Machine-learning estimates, not calculations

At the surrogate r2SCAN+rVV10 level, I41/a CaWO4(001) on Pm-3m TlCl(110) shows a W<sub>sep</sub> of 0.34 J/m². According to surrogate r2SCAN+rVV10, BAs (110) (F-43m) covered by AgAlTe<sub>2</sub> (101) (I-42d) has a W<sub>sep</sub> of 0.59 J/m². At the surrogate r2SCAN+rVV10 level, SnF<sub>4</sub> (001) (I4/mmm) covered by Pb<sub>2</sub>OClF (010) (Cmme) shows a W<sub>sep</sub> of 0.24 J/m². At the surrogate r2SCAN+rVV10 level, TiB (001) (Pnma) covered by FeNi<sub>3</sub> (111) (Pm-3m) shows a W<sub>sep</sub> of 4.41 J/m². At the surrogate r2SCAN+rVV10 level, Im-3m Mo(110) on C2/c LaNbO4(22-1) (remark: this method failed a lab check: work of separation) shows a W<sub>sep</sub> of 1.61 J/m². At the surrogate r2SCAN+rVV10 level, YSF (10-10) (P6<sub>3</sub>/mmc) covered by Ac (100) (Fm-3m) (remark: this method failed a lab check: work of separation) shows a W<sub>sep</sub> of 1.07 J/m². According to surrogate r2SCAN+rVV10, Cmce KO(111) on R3m MoS2(0001) has a W<sub>sep</sub> of 0.34 J/m². At the surrogate r2SCAN+rVV10 level, ZnO (10-10) (P6<sub>3</sub>mc) covered by NiTe<sub>2</sub> (0001) (P-3m1) (remark: this method failed a lab check: work of separation) shows a W<sub>sep</sub> of 0.62 J/m². According to surrogate r2SCAN+rVV10, CeO<sub>2</sub> (111) (Fm-3m) covered by VH<sub>2</sub> (110) (Fm-3m) (remark: this method failed a lab check: work of separation) has a W<sub>sep</sub> of 1.96 J/m². According to surrogate r2SCAN+rVV10, Nb (110) (Im-3m) covered by PdGa (100) (P2<sub>1</sub>3) has a W<sub>sep</sub> of 3.32 J/m². At the surrogate r2SCAN+rVV10 level, GeTe (11-20) (R3m) covered by CoSn<sub>2</sub> (101) (I4/mcm) (remark: this method failed a lab check: work of separation) shows a W<sub>sep</sub> of 0.7 J/m². According to surrogate r2SCAN+rVV10, NdZn (111) (Pm-3m) covered by Co (0001) (P6<sub>3</sub>/mmc) has a W<sub>sep</sub> of 3.07 J/m². At the surrogate r2SCAN+rVV10 level, NiO (100) (Fm-3m) covered by CdSe (100) (F-43m) shows a W<sub>sep</sub> of 0.91 J/m². At the surrogate r2SCAN+rVV10 level, P-3m1 Ag2BaS2(0001) on P4/nmm BaHBr(001) shows a W<sub>sep</sub> of 0.37 J/m². At the surrogate r2SCAN+rVV10 level, GaSe (0001) (P-6m2) covered by V<sub>2</sub>AlC (0001) (P6<sub>3</sub>/mmc) (remark: this method failed a lab check: work of separation) shows a W<sub>sep</sub> of 1.46 J/m². At the surrogate r2SCAN+rVV10 level, Aem2 Ta3S2(010) on F-43m AlP(110) (remark: this method failed a lab check: work of separation) shows a W<sub>sep</sub> of 0.25 J/m². At the surrogate r2SCAN+rVV10 level, Nb<sub>2</sub>C (100) (Pnma) covered by Cr<sub>3</sub>C (010) (Pnma) shows a W<sub>sep</sub> of 4.75 J/m². At the surrogate r2SCAN+rVV10 level, Ni<sub>2</sub>B (101) (I4/mcm) covered by Al (100) (Fm-3m) shows a W<sub>sep</sub> of 3.98 J/m². At the surrogate r2SCAN+rVV10 level, I4/mcm Mo5Ge3(101) on I4/mmm TiAl3(101) shows a W<sub>sep</sub> of 4 J/m². At the surrogate r2SCAN+rVV10 level, I4/mmm In(110) on I4/mmm Th2N2Te(103) (remark: this method failed a lab check: work of separation) shows a W<sub>sep</sub> of 0.79 J/m². At the surrogate r2SCAN+rVV10 level, AlF<sub>3</sub> (10-14) (R-3c) covered by KBiS<sub>2</sub> (10-14) (R-3m) shows a W<sub>sep</sub> of 0.51 J/m². According to surrogate r2SCAN+rVV10, Li<sub>3</sub>N (11-20) (P6/mmm) covered by CuAl<sub>2</sub> (101) (I4/mcm) (remark: this method failed a lab check: work of separation) has a W<sub>sep</sub> of 2.27 J/m². At the surrogate r2SCAN+rVV10 level, R-3m KLaS2(0001) on Ama2 Sr2GeSe4(100) shows a W<sub>sep</sub> of 0.72 J/m². According to surrogate r2SCAN+rVV10, PaAs<sub>2</sub> (001) (P4/nmm) covered by Pt<sub>3</sub>Si (11-1) (C2/m) has a W<sub>sep</sub> of 2.38 J/m². At the surrogate r2SCAN+rVV10 level, Ca (111)/Ca-terminated CaZrO<sub>3</sub> (010) (remark: this method failed a lab check: a work of adhesion's change between two substrates) shows a W<sub>sep</sub> of 0.97 J/m². At the surrogate r2SCAN+rVV10 level, Li<sub>2</sub>CeP<sub>2</sub> (0001) (P-3m1) covered by Pt (111) (Fm-3m) (remark: this method failed a lab check: work of separation) shows a W<sub>sep</sub> of 1.98 J/m². According to surrogate r2SCAN+rVV10, HfSi (210) (Pnma) covered by MoC (10-11) (P-6m2) has a W<sub>sep</sub> of 3.14 J/m². According to surrogate r2SCAN+rVV10, GaAs (110) (F-43m) covered by Nb<sub>3</sub>Ge (110) (Pm-3n) (remark: this method failed a lab check: work of separation) has a W<sub>sep</sub> of 2.97 J/m². According to surrogate r2SCAN+rVV10, AgBr (100) (Fm-3m) covered by Ru (10-10) (P6<sub>3</sub>/mmc) (remark: this method failed a lab check: work of separation) has a W<sub>sep</sub> of 1.83 J/m². At the surrogate r2SCAN+rVV10 level, ZnO<sub>2</sub>H<sub>2</sub> (101) (P2<sub>1</sub>2<sub>1</sub>2<sub>1</sub>) covered by Mo<sub>2</sub>C (010) (Pbcn) (remark: this method failed a lab check: work of separation) shows a W<sub>sep</sub> of 1.6 J/m². At the surrogate r2SCAN+rVV10 level, Be(0001) on NbC(001) (rock salt structure) (remark: this method has passed no lab check, and failed one on pairs that react) shows a W<sub>sep</sub> of 2.14 J/m². According to surrogate r2SCAN+rVV10, I4/mcm W5Si3(110) on P63/mmc La(0001) has a W<sub>sep</sub> of 3.01 J/m².